MgSr<sub>2</sub>B<sub>6</sub>O<sub>12</sub> [R-3]; ML-r2SCAN+SOC; spin splitting of the valence band: 0.00 meV
ZrZn<sub>3</sub>S<sub>5</sub> [I4/mcm]; ML-r2SCAN+SOC; spin splitting of the valence band: 0.00 meV
Li<sub>3</sub>OI [P6<sub>3</sub>/mmc]; ML-r2SCAN+SOC; spin splitting of the valence band: 0.00 meV
C<sub>12</sub>H<sub>10</sub>BrFN<sub>2</sub>Se<sub>2</sub> [P-1]; ML-r2SCAN+SOC; spin splitting of the valence band: 0.00 meV
WMnYO<sub>6</sub> [Pna2<sub>1</sub>]; ML-r2SCAN+SOC; spin splitting of the valence band: 0.09 meV
SnCs<sub>2</sub>BrCl<sub>5</sub> [I4mm]; ML-r2SCAN+SOC; spin splitting of the valence band: 0.02 meV
Pb<sub>3</sub>BaI<sub>4</sub>F<sub>4</sub> [P4mm]; ML-r2SCAN+SOC; spin splitting of the valence band: 15.62 meV
GaAuO<sub>2</sub> [P6<sub>3</sub>/mmc]; ML-r2SCAN+SOC; spin splitting of the valence band: 0.00 meV
Ca<sub>3</sub>P<sub>3</sub>N<sub>7</sub> [P2/c]; ML-r2SCAN+SOC; spin splitting of the valence band: 0.00 meV
C<sub>9</sub>H<sub>16</sub>O<sub>5</sub>Ti<sub>2</sub> [C2/c]; ML-r2SCAN+SOC; spin splitting of the valence band: 0.00 meV
CdPt<sub>2</sub>P<sub>2</sub>O<sub>8</sub> [Fddd]; ML-r2SCAN+SOC; spin splitting of the valence band: 0.00 meV
TaBaK<sub>5</sub>P<sub>4</sub> [Pbam]; ML-r2SCAN+SOC; spin splitting of the valence band: 0.00 meV
K<sub>4</sub>As<sub>2</sub>Se<sub>5</sub> [P2<sub>1</sub>/c]; ML-r2SCAN+SOC; spin splitting of the valence band: 0.00 meV
Sr5Si4S13 [I4/mmm]; ML-r2SCAN+SOC; spin splitting of the valence band: 0.00 meV
trigonal O6 Pr1 Ti1 V1 [P3]; ML-r2SCAN+SOC; spin splitting of the valence band: 0.11 meV
ZnTeO<sub>4</sub> [P2<sub>1</sub>/c]; ML-r2SCAN+SOC; spin splitting of the valence band: 0.00 meV
TcCa<sub>2</sub>NaN<sub>4</sub> [P-1]; ML-r2SCAN+SOC; spin splitting of the valence band: 0.00 meV
Na<sub>2</sub>Rb<sub>2</sub>OI<sub>2</sub> [I4/mmm]; ML-r2SCAN+SOC; spin splitting of the valence band: 0.00 meV
YO<sub>2</sub>Cs<sub>2</sub>I [P2<sub>1</sub>/m]; ML-r2SCAN+SOC; spin splitting of the valence band: 0.00 meV
CdCa2V2O8 [R-3]; ML-r2SCAN+SOC; spin splitting of the valence band: 0.00 meV
Rb2LaNdO4 [P2/m]; ML-r2SCAN+SOC; spin splitting of the valence band: 0.00 meV
C3H3F3N4 [P21/c]; ML-r2SCAN+SOC; spin splitting of the valence band: 0.00 meV
Tl<sub>4</sub>SiNi<sub>2</sub>SnS<sub>8</sub> [P-1]; ML-r2SCAN+SOC; spin splitting of the valence band: 0.01 meV
BiCs<sub>3</sub>Te<sub>3</sub> [P2<sub>1</sub>3]; ML-r2SCAN+SOC; spin splitting of the valence band: 8.95 meV
Al<sub>4</sub>Sc<sub>6</sub>Ge<sub>5</sub>Se<sub>20</sub> [C2/m]; ML-r2SCAN+SOC; spin splitting of the valence band: 0.00 meV
KHNbOF<sub>5</sub> [P4/nmm]; ML-r2SCAN+SOC; spin splitting of the valence band: 0.00 meV
Na<sub>3</sub>PF<sub>8</sub> [C222]; ML-r2SCAN+SOC; spin splitting of the valence band: 0.05 meV
GdVO<sub>8</sub>Pb<sub>2</sub> [P2<sub>1</sub>/c]; ML-r2SCAN+SOC; spin splitting of the valence band: 0.00 meV
LiKN<sub>2</sub>H<sub>4</sub>S<sub>2</sub>O<sub>6</sub> [P-1]; ML-r2SCAN+SOC; spin splitting of the valence band: 0.00 meV
La3EuI6NCl [I222]; ML-r2SCAN+SOC; spin splitting of the valence band: 2.15 meV
Li<sub>2</sub>RbPS<sub>4</sub> [P4/mmm]; ML-r2SCAN+SOC; spin splitting of the valence band: 0.00 meV
SnZr<sub>7</sub>Pb<sub>8</sub>O<sub>24</sub> [P2<sub>1</sub>/m]; ML-r2SCAN+SOC; spin splitting of the valence band: 0.00 meV